Estimates, from a fitted model

Columns: ML-estimated band gap energy [electronvolts]; ML-estimated Debye temperature θ_D [K]; ML-estimated average atomic volume [Å^3]
Cu3Sb0.7Sn0.3Se4 (I-42m, tetragonal), 0.46 231 22.5
BaGa2SiSe6, 2.8 220 26.1
Se0.3S0.7, 2.3 162 26.1
NI3, 1.6 102 36.8
ScZn2CuSe4, 1.9 237 22.8
Rb3Ag9BiAs3O15, 2.1 201 16.39
Sm2Be2SO7, 5.7 469 12.14
RbEuP4O12, 3.3 372 13.78
As0.23Ba2S5Sb1.77, 1.9 211 27.8
Hf0.8Nb0.2NiN2 (R-3m, rhombohedral), 1.4 490 10.23
In0.7Ga0.3P, 1.7 335 23.8
In7Sb3As4, 0.13 223 30.6
Zn0.951Cu0.0134Ag0.0007S (F-43m), 3.5 339 19.73
TlPb2Cl2.4Br2.6, 3.6 126 29.1
IrNiAs6, 0.47 325 18.41
Rb2CuAs3Se6, 1.4 166 28.8
Sn0.92Zr0.08O2, 4.0 549 11.89
Sr2MgN2, 1.7 353 19.21
SrSiZnSe4, 3.2 234 26.2
Ba2AlNbO6, 3.8 518 12.74
Cu2HgSn0.9Ge0.1S4, 1.0 245 21.0
RbCsS, 3.3 139 38.0
KGeAs, 0.9 257 27.4
SiTe0.4Se1.6, 2.0 149 29.1